Machine-learning estimates

ML-HSE run on Ga5Bi3S12 [#2] (remark: without LO-TO splitting) finished: highest zone-center phonon frequency = 403 cm⁻¹
ML-r²SCAN run on MgRe/amorphous SiO2 interface (remark: a learned potential made the glass) finished: unrelaxed work of separation = 1.35 J/m²
ML-r2SCAN with hybrid band edges run on amorphous Nb0.9Mg0.1O2.35/ML MoS2 stack (remark: a learned potential made the glass; this method failed a lab check) finished: electron barrier = 0.53 eV
ML-HSE06+SOC run on InSb/Al0.125In0.875Sb heterostructure on In0.375Ga0.625Sb(001) (remark: this method failed a lab check) finished: hole barrier from the first layer into the second = 0.09 eV
ML-r2SCAN with HSE06 band edges run on FrBCl4 [#62], Cl self-interstitial (remark: further charges may be stable) finished: transition level above valence band (+1/0) = 1.63 eV
ML-HSE run on IrCd2O4 [#2], F substitutional on O (remark: further charges may be stable) finished: transition level above valence band (0/-1) = 1.32 eV
ML-r²SCAN run on BeVIr2 [#225] finished: shear modulus = 107 GPa
ML-r²SCAN run on Ag2Ca2Ba [#11] finished: formation energy = -0.22 eV per atom
ML-r2SCAN+rVV10 run on InMnBr3 [#51] finished: mean electron effective mass = 0.73 electron masses
ML-r2SCAN+rVV10 run on amorphous Mg69Al31 oxynitride with 55% N (remark: a learned potential made the glass) finished: Young's modulus = 142 GPa
ML-r²SCAN run on Cu4TiZr3Sb8 [#62] finished: mean linear thermal expansion at 300 K = 13.5 ppm/K
ML-HSE run on barium fluoride [#225], K substitutional on Ba (remark: further charges may be stable) finished: transition level above valence band (0/-1) = 1.26 eV
ML-r²SCAN run on SnGaO3 [#162] finished: static dielectric constant = 9.2
ML-r2SCAN+rVV10 run on SrPd5(0001) [P6/mmm]/RhTe(10-11) [P63/mmc] (remark: this method failed a lab check) finished: work of separation = 2.49 J/m²
ML-r²SCAN run on Ti2BaO4(015) [#71] finished: ionization potential = 2.25 eV
ML-r2SCAN with HSE06 band edges run on Ge7Si25 [#1], Ag substitutional on Ge (remark: further charges may be stable) finished: transition level above valence band (0/-1) = 0.29 eV